Estimated by a model fitted to DFT

Compound  Symmetry  Case  Theory  Result
zircon-type ZrSiO4  -  nearest-neighbor pair of a K_Si substitution and an indium atom occupying a zirconium site  surrogate HSE06  binding energy for E_F pinned at mid-gap -0.63 eV
wurtzite AlN  P63mc  first-neighbour pair formed by Se on the N sublattice and Nb substituting for Al  ML-HSE06  binding energy (positive if they attract) (Nb_Al(-1) + Se_N(0) → Nb_Al–Se_N(-1)) 1.86 eV
α-Al2O3  -  Sn_Al-V_O pair  estimated HSE06  pair binding energy at total charge -1 1.88 eV
4H-SiC  -  Sr substituting for C beside a S_C substitution  surrogate HSE06  binding energy (positive if they attract) (S_C(+2) + Sr_C(-2) → S_C–Sr_C(0)) 1.71 eV
monoclinic Ga2O3  -  Sc-on-Ga substitution directly beside a single Ti atom replacing Ga  estimated HSE06  binding energy (positive if they attract) (Sc_Ga(0) + Ti_Ga(0) → Sc_Ga–Ti_Ga(0)) 0.05 eV
monoclinic HfO2  -  Ni_Hf-H_i complex  ML-predicted HSE06  binding energy associated with Ni_Hf(0) + H_i(+1) → Ni_Hf–H_i(+1) 0.5 eV
wurtzite ZnO  P63mc  Cu_i defect in the first coordination shell of the Cu-on-Zn substitution  ML-predicted HSE06  stabilization energy of the pair in Cu_Zn(0) + Cu_i(+1) → Cu_Zn–Cu_i(+1) 0.41 eV
rutile SnO2  P42/mnm  As in place of one Sn atom paired with a Sc_Sn substitution  ML-predicted HSE06  energy released by the reaction As_Sn(+1) + Sc_Sn(+1) → As_Sn–Sc_Sn(+2) 0.21 eV
wurtzite GaN  -  single Ca atom replacing Ga with an interstitial K atom as its nearest neighbour  ML-estimated HSE06  binding energy (positive if they attract) (Ca_Ga(0) + K_i(+1) → Ca_Ga–K_i(+1)) 0.36 eV
hafnon, HfSiO4  -  In at a site normally held by Si directly beside the Si vacancy  ML-predicted HSE06  binding energy (Fermi level at mid-gap) -0.98 eV
α-quartz SiO2  -  Nb on the Si site paired with a Cu interstitial  ML-estimated HSE06  binding energy of the pair in charge state -2 0.29 eV
zinc-blende GaSb  -  complex of Sn occupying one Ga site and substitutional Mn on the Ga site at nearest-neighbour separation  estimated HSE06  binding energy for E_F pinned at the conduction band's bottom 0.25 eV
zinc-blende InP  -  first-neighbour pair formed by Mn at an interstitial site and W substituting for In  ML-estimated HSE06  binding energy at E_F = the valence band's top -1.15 eV
zinc-blende GaAs  F-43m  substitutional C on the Ga site paired with the La_Ga substitutional defect at nearest-neighbour distance  ML-estimated HSE06  binding energy for C_Ga(+1) + La_Ga(0) → C_Ga–La_Ga(+1) 0.53 eV
monoclinic ZrO2  -  Re on Zr's site next to interstitial F  surrogate HSE06  energy released by the reaction Re_Zr(-2) + F_i(-1) → Re_Zr–F_i(-3) -0.22 eV
cubic BN  -  single Nb atom replacing B and a single F interstitial side by side  estimated HSE06  neutral binding energy 4.52 eV
zinc-blende GaP  F-43m  one Nb atom in place of a host Ga atom in the first coordination shell of the In-on-Ga substitution  surrogate HSE06  binding energy (positive if they attract) (between neutral defects) 0.09 eV
c-Si  -  complex of Ag substituting for Si and Ga in place of one Si atom  ML-estimated HSE06  complex binding energy for total charge +1 1.28 eV
bixbyite In2O3  Ia-3  F on the O sublattice next to Te substituting for O  ML-HSE06  binding energy with pair and constituents neutral 0.31 eV
bulk 2H-MoS2  -  N on S's site next to interstitial F  ML-HSE06  binding energy of the pair in charge state -2 -0.14 eV
beta-Si3N4  -  nearest-neighbour pair of a single C interstitial and Mg occupying one Si site  ML-estimated HSE06  complex binding energy, Mg_Si(-2) + C_i(-2) → Mg_Si–C_i(-4) -1.55 eV
anatase TiO2  I41/amd  1NN complex of N substituting for O with Cu at a site normally held by Ti  surrogate HSE06  binding energy (positive if they attract) (Cu_Ti(-3) + N_O(-1) → Cu_Ti–N_O(-4)) -0.13 eV
SiGe, ordered as zinc blende (the real alloy is random)  -  P on Si's site next to S on Ge's site  ML-HSE06  charge-neutral pair binding energy 1.12 eV